Estimated by a model fitted to DFT

tetragonal YSi2(101) covered by tetragonal MoSi2(001) was studied in surrogate r²SCAN+rVV10, where its work of separation W_sep equals 2.5 J m-2. Within surrogate r²SCAN+rVV10, monoclinic YTaO4(010) covered by rhombohedral MgCN2(11-20) is found to have a work of separation W_sep of 1.1 J m-2. Within surrogate r²SCAN+rVV10, hexagonal Co(10-10) covered by tetragonal Ni2B(101) is found to have a work of separation W_sep of 4.1 J m-2. I41md TaAs(001) on Cmcm FeAl6(111) was studied in surrogate r²SCAN+rVV10, where its work of separation W_sep equals 3.8 J m-2. α-Pt2Si(100) covered by perovskite Ti3AlN(111) was studied in surrogate r²SCAN+rVV10, where its work of separation W_sep equals 4.1 J m-2. R-3c AlF3(01-12) on P2/c ZnWO4(010) was studied in surrogate r²SCAN+rVV10, where its work of separation W_sep equals 0.7 J m-2. rhombohedral InSe(0001) covered by tetragonal YB4(110) was studied in surrogate r²SCAN+rVV10 (remark: this method failed a lab check: work of separation), where its work of separation W_sep equals 1 J m-2. Pmn21 Cu2CdGeS4(010) on P-3m1 MgI2(01-11) was studied in surrogate r²SCAN+rVV10, where its work of separation W_sep equals 0.3 J m-2.